monoclinic Zr3Y6Se5S10 [Cm] by ML-r2SCAN+rVV10 → effective mass of electrons 0.94 m_e
monoclinic SnMn3Ba7O15 [P21] by ML-r2SCAN+U → effective mass of electrons 16.9 m_e
rhombohedral C10H8Br2FeN2 [R-3m] by ML-r2SCAN+rVV10 → effective mass of electrons 6.0 m_e
triclinic C18H12CoIN6S2 [P-1] by ML-r2SCAN+rVV10 → effective mass of electrons 6.8 m_e
monoclinic Ca3BGe2O9 [Cm] by ML-r2SCAN+U → effective mass of electrons 7.5 m_e
Ac2CuO4 [P4/nmm] by ML-r2SCAN+U → effective mass of electrons 1.02 m_e
orthorhombic LiHF2 [Pmm2] by ML-r2SCAN+rVV10 → effective mass of electrons 0.68 m_e
PmP2O6Br [I4/mmm] by ML-r2SCAN+rVV10 → effective mass of electrons 1.01 m_e